Source of all values: a machine-learned model estimating the named method's output, not calculations or measurements. Some random noise has been added.

Estimated HSE predicts the vacancy-dopant cluster binding energy (amount by which the neutral cluster lies below all its isolated neutral parts) for a dopant-vacancy complex of composition CSbV in diamond-cubic Ge to be about 1.6 eV.
In estimated HSE, the pair binding energy associated with the As-on-S substitution directly beside the vanadium-on-Mo substitution in single-layer MoS₂ (remark: all defects neutral) is 0.66 eV.
The work of separation (relaxed separated slabs minus the joined interface, per unit area, with the impurity on its preferred side) obtained with estimated r2SCAN+rVV10 for AgMg(110)/Si-terminated Ti₃SiC₂(0001) (312 MAX type) with N impurities at 7.8e14 cm⁻² between film and substrate (remark: this method has passed no lab check, and failed one on pairs that react) is 1.4 J/m².
We report the estimated HSE binding energy (positive if they attract) (between neutral defects) for C on Si's site next to Se on O's site in HfSiO4 (I41/amd) as 2.0 eV.
Question: For Si on a lattice site next to the Ti interstitial in Ge, what is the binding energy E_b (> 0 is attractive) for neutral pair from neutral constituents in estimated HSE? Answer: 0.59 eV.
Estimated HSE sequential binding energy (energy with which the preformed neutral cluster holds one further neutral interstitial) for interstitial Cr bound to a monovacancy with two Se substituted in its first shell in diamond-cubic Ge: about 2.1 eV.
Note that the estimated r2SCAN+rVV10 relaxed interfacial work of separation for the Pt₃Sn(111)/Y₂Si₂O₇(110) (thortveitite type) stack with H at a coverage of 0.83 ML between the layers (remark: this method failed a lab check: a work of adhesion's change between two substrates) is 0.7 J/m².
The entry for the Cr interstitial located at the SiGe(001)/amorphous HfO₁.₂₂N₀.₅₂ boundary (remark: an idealized interface; a learned potential made the glass) records the estimated r²SCAN bulk-to-interface transfer energy (dopant energy at the best interface site minus that in the semiconductor) as -1.0 eV.
Here the pairing energy (positive if bound) for neutral defects for an In–F defect pair (In_Al–F_i) in theta-aluminum(III) oxide is given by estimated HSE as about 1.9 eV.
With exchange and correlation described by estimated r2SCAN+rVV10, the relaxed work of separation for the Sn(100)/MoSi-terminated Mo₃Si(001) (A15 type) stack with 9.5e14 atoms/cm² of H between the layers (remark: this method has passed no lab check, and failed one on pairs that react) is about 0.8 J/m².
The pair binding energy (positive if bound) for neutral defects for a tungsten–niobium defect pair (W_i–Nb_Si) in zinc-blende SiGe (ordered alloy phase), according to estimated HSE, is 1.5 eV.
The estimated r²SCAN data give the work of separation after relaxation for Sn(100) on NbC(001) (rock salt type) with O impurities at 8.2e14 cm⁻² between them (remark: not checked against measurements) as 0.5 J/m².
Applied to a vacant Al site next to Te incorporated on the As sublattice in B3 AlAs, estimated HSE gives the binding energy (positive if they attract) (between neutral defects) as 2.7 eV.
The estimated r2SCAN+rVV10 functional places the relaxed work of adhesion for the Ag(111)-on-HfO₂(001) (baddeleyite structure) interface carrying Mg impurities at 1.1e15 cm⁻² (remark: this method failed a lab check: a work of adhesion's change between two substrates) at 1.5 J/m².
For the TiN(001)/TaN(10-10) (tungsten carbide structure) stack with 14.2 atoms/nm² of Si between the layers (remark: not checked against measurements), estimated r²SCAN gives the interfacial work of separation as about 0.38 J/m².
Estimated r2SCAN+rVV10 puts the interfacial work of separation for an interface holding Mg at a coverage of 0.80 ML between Nb(110) and SrO-terminated SrTiO₃(001) (cubic perovskite type) (remark: this method failed a lab check: a work of adhesion's change between two substrates) at about 1.0 J/m².
